an ML model of an optimally tuned hybrid with spin-orbit coupling predicts that Lu$_{2}$Si$_{2}$O$_{7}$ [P4$_{3}$2$_{1}$2] has a predicted E$_{g}$ of 8.31 eV. ML-HSE06 gives SrBiO$_{2}$Cl [Cmcm] a predicted E$_{g}$ of 4.45 eV. ML-HSE06 gives AlInCuTe$_{3}$ [I4mm] a predicted E$_{g}$ of 0.00 eV. ML-HSE06 predicts that ZnNiMnF6 [P-31c] has a predicted E$_{g}$ of 4.95 eV. ML-HSE06 predicts that YGaS$_{2}$ [R$\bar{3}$m] has a predicted E$_{g}$ of 1.49 eV. ML-HSE06 gives Na$_{2}$Cu$_{2}$MoO$_{6}$ [P2$_{1}$/m] a predicted E$_{g}$ of 3.15 eV. ML-HSE06 predicts that K$_{2}$SrIn$_{3}$B$_{4}$SbN$_{4}$ [P3m1] has a predicted E$_{g}$ of 0.36 eV. ML-HSE06+D3 predicts that EuIn(OH)S2 [P-3m1] has a predicted E$_{g}$ of 1.16 eV. ML-HSE06 predicts that FrRb4TlSn4Te10 [P21/c] has a predicted E$_{g}$ of 1.67 eV. ML-HSE06 gives InHg$_{3}$Sb$_{2}$Br$_{3}$ [Pbcm] a predicted E$_{g}$ of 1.42 eV. ML-HSE06 gives FeV$_{4}$S$_{10}$ [Pm] a predicted E$_{g}$ of 0.05 eV. ML-HSE06 gives Ca$_{4}$LaS$_{5}$ [I4/mmm] a predicted E$_{g}$ of 0.00 eV.